Estimated by a model fitted to DFT

ML-predicted HSE06 gives the Li_i defect in the first coordination shell of substitutional Li on the Al site in α-Al2O3 a binding energy of the pair in charge state 0 of 1.11 eV.
ML-HSE06 gives N on O's site next to interstitial Fe in baddeleyite-type HfO2 (remark: shallow levels aren't counted) a +5/+3 level relative to the VBM of 0.76 eV.
ML-r2SCAN predicts that the Cu interstitial, q = 0 in SiC (3C) has a long-range migration barrier of 1.48 eV.
ML-HSE06 gives a vacant O site next to a V_O vacancy in monoclinic ZrO2 [P21/c] a binding energy for v_O(+1) + v_O(+2) → v_O–v_O(+3) of -0.24 eV.
ML-HSE06 gives the nearest-neighbour pair of Y occupying one Si site and an extra C atom between lattice sites in β-Si3N4 a fixed-charge binding energy (q = -3) of -0.43 eV.
ML-estimated HSE06 predicts that a nearest-neighbor pair of a Sn_Zn substitution and germanium replacing a zinc atom in zinc-blende ZnSe has a pair binding energy for a Fermi level at mid-gap of -0.17 eV.
ML-estimated HSE06 gives the K interstitial paired with Li occupying one Ga site at nearest-neighbour distance in beta-Ga2O3 [C2/m] (remark: shallow levels aren't counted) a transition level above valence band (+1/0) of 1.07 eV.
ML-estimated HSE06 gives La on Y's site next to P on Y's site in C-type Y2O3 a defect-pair binding energy for La_Y(0) + P_Y(+2) → La_Y–P_Y(+2) of 0.34 eV.
ML-estimated HSE06 gives the 1NN complex of substitutional Sn on the Ge site with a single Y atom replacing Ge in rutile GeO2 [P42/mnm] a E_B (neutral) of 0.03 eV.
ML-predicted HSE06 predicts that migration of interstitial Hf in GaP [F-43m] (zinc-blende, charge +1) has a migration enthalpy of 1.99 eV.
ML-predicted HSE06 gives the 1NN complex of Sr occupying one La site with C occupying one O site in hexagonal La2O3 (remark: shallow levels aren't counted) an energy of the +3/+1 transition below the conduction band bottom of 2.26 eV.
ML-estimated HSE06 gives a Cu atom at an interstitial site beside As at a C site in cubic diamond (C) (remark: shallow levels aren't counted) a (+1/0) level measured from the valence band maximum of 2.68 eV.
ML-predicted HSE06 gives the nearest-neighbour pair of substitutional Mg on the Si site and a single Al atom replacing Si in silicon (remark: shallow levels aren't counted) a ε(+1/0) − E_V of 0.1 eV.
surrogate HSE06 gives S on As's site next to interstitial As in zinc-blende GaAs [F-43m] (remark: shallow levels aren't counted) a distance of the +2/+1 level below the conduction band of 1.11 eV.
ML-predicted HSE06 gives the B_Si-Cu_i pair in α-quartz SiO2 [P3221] (remark: shallow levels aren't counted) a location of ε(+1/0) above the valence band edge of 2.74 eV.
ML-predicted HSE06 gives a complex of substitutional C on the O sublattice and Na in place of one Mg atom in MgO [Fm-3m] (remark: shallow levels aren't counted) a location of ε(0/-1) above the valence band edge of 2.98 eV.